Task: estimate the ML-r2SCAN meta-GGA result for non-crystalline Co$_{83}$Y$_{10}$B$_7$ (at.%) (remark: a learned potential made the glass; the modulus is about 15% above a fully relaxed glass's).
Answer: Young's modulus E 124 GPa

Q: What does ML-r2SCAN+rVV10 give for glassy C$_{94}$H$_6$ (ρ = 2.391 g/cm³) (remark: a learned potential made the glass)?
A: The Young's modulus E is 320 GPa.